Output of a DFT surrogate for materials that may not exist (not simulated directly):

When Te-site vanadium in Zn4Te3Se in P-43m, No. 215 is calculated with ML-HSE06 (remark: further charges may be stable), the acceptor level (0/-) above Ev is 0.86 eV.
We ran ML-HSE06 on the point defect Vac_O in C6H5ClN2O in P21/c, No. 14 (remark: further charges may be stable) and found that its acceptor level (0/-) above Ev is 3.47 eV.
We ran ML-r2SCAN with HSE06 band edges on the point defect Li_Ca in In2CaS4 in Cccm, No. 66 (remark: further charges may be stable) and found that its acceptor level (0/-) above Ev is 0.48 eV.
When the point defect N_Se in ZnSe in P63mc, No. 186 is calculated with ML-HSE06 (remark: further charges may be stable), the acceptor level (0/-) above Ev is 0.08 eV.
When Li on Cd's site in MgCd3S4 in P-43m is calculated with ML-r2SCAN+rVV10 with HSE06 band edges (remark: further charges may be stable), the acceptor level (0/-) above Ev is 0.53 eV.
When the point defect N_S in stannite-type GaZn2CuS4 is calculated with ML-r2SCAN with HSE06 band edges (remark: further charges may be stable), the acceptor level (0/-) above Ev is 0.72 eV.
We ran ML-DD-RSH-CAM on the point defect Li_Mg in Ta2Mg4O9 in P21/c, No. 14 (remark: further charges may be stable) and found that its acceptor level (0/-) above Ev is 2.14 eV.
We ran ML-HSE06 on the point defect N_S in SnCuTb3S7 in P63, No. 173 (remark: further charges may be stable; 4f levels left out) and found that its acceptor level (0/-) above Ev is 0.77 eV.